Machine-learning estimates for materials that may not exist (not calculations)

Formula; Space group; Method; Electron effective mass m* [m_0]
monoclinic Ca1 Co1 Cr1 F1 O4; C2/c, no. 15; ML-r2SCAN+U; 4
monoclinic Al10 Ba3 Ge1 O20; C2/m, no. 12; ML-r2SCAN; 0.5
monoclinic Cd3 Cl2 Te2; P21/c, no. 14; ML-r2SCAN+rVV10; 0.25
monoclinic As2 Eu1 Mg2; P21, no. 4; ML-r2SCAN+rVV10; 0.5
hexagonal H6 Mg4 O9 Zn2; P-6m2, no. 187; ML-r2SCAN; 0.5
monoclinic C7H4Ag3O5Sb; P21/c, no. 14; ML-r2SCAN+rVV10; 2.0
rhombohedral Ge8 Ir1 Mo3 O24; R3, no. 146; ML-r2SCAN+U; 12
cubic H2 I1 Li6 Sb1; Fm-3m, no. 225; ML-r2SCAN+rVV10; 0.4
orthorhombic tin oxalate; Pnnm, no. 58; ML-r2SCAN+rVV10; 3
monoclinic C2H6O6S2Zn; P2/m, no. 10; ML-r2SCAN+rVV10; 1.8
Na2Sc2USe6; C2/m; ML-r2SCAN+rVV10; 7
monoclinic Fr1 Ge7 H15 Si28; Cm, no. 8; ML-r2SCAN; 0.5
orthorhombic S8 Sn1 V4; Imm2, no. 44; ML-r2SCAN; 1.4
tetragonal Na4 S5 U1; I4/m, no. 87; ML-r2SCAN; 14
tetragonal Ca2 La1 O12 P2 Re1; I41/amd, no. 141; ML-r2SCAN; 8
triclinic C17H16ClN2O2P; P-1, no. 2; ML-r2SCAN+rVV10; 8